Ni (Fm-3m), dilute Se solute; ML-r²SCAN; solution enthalpy referenced to the pure solute element 0.6 eV